Estimates for ideal, clean interfaces

With estimated r2SCAN+rVV10, we obtain for hexagonal InN(10-10)/loellingite FeAs2(010) a work of separation per unit area of 1.3 J/m².
With estimated r2SCAN+rVV10, we obtain for W5Si3-type V5Si3(100)/tetragonal Mo5Si3(100) a work of separation per unit area of 5.9 J/m².
With estimated r2SCAN+rVV10, we obtain for monoclinic ZrSe3(001)/triclinic HfZrO4(001) [baddeleyite (001)] a work of separation per unit area of 0.4 J/m².
Calculations on tetragonal Ta2B(211)/bcc Cs(100) with estimated r2SCAN+rVV10 yield a work of separation per unit area of 1 J/m².